CaAu5Pb (P4/mmm); ML-DFT-r2SCAN; plasma frequency: 5.65 eV
PtGaSi (No. 129); ML-DFT-r2SCAN; plasma frequency: 6.74 eV